LaCeS₂F₂ (#99), point defect Va_F | ML-HSE (remark: further charges may be stable) | transition level above valence band (+1/0) 1.70 eV
glassy MgO-SiO₂-Al₂O₃-Sc₂O₃ (molar ratio 47.1:37.9:8:6.9) | ML-HSE (remark: a learned potential made the glass) | predicted gap with tail states 5.42 eV
Os(0001)/tetragonal zirconia-structured ZrO₂(101) interface | ML-r2SCAN+rVV10 with HSE06 band edges | electron barrier 2.18 eV
Ag₂SnGeS₆ (#12) | ML-r2SCAN+rVV10 | electron effective mass 0.71 m_e